Within ML-r²SCAN+U, triclinic FeO7RbV2 (space group P-1) (at 300 K) is found to have a κ_lat (c axis) of 1.24 W m-1 K-1.

BaLa2MnS5 (space group I4/mcm) (at 300 K) was studied in ML-r2SCAN, where its κ_lat (c axis) equals 1.21 W m-1 K-1.

Within ML-r2SCAN, monoclinic Bi2InO6Sc (space group P21/c) (at 300 K) is found to have a κ_lat (c axis) of 2.66 W m-1 K-1.

Cr3O4 (space group Pbcm) (at 300 K) was studied in ML-r²SCAN+U, where its κ_lat (c axis) equals 16.7 W m-1 K-1.